{"formula": "Be₂Si₂AsP₃", "sg": "C2", "case": "Al replacing Be (Al_{Be}), in the growth that favours it most", "xc": "ML-r2SCAN with HSE06 band edges", "remark": "further charges may be stable", "defect formation energy with E_F halfway between the VBM and CBM [eV]": 0.29}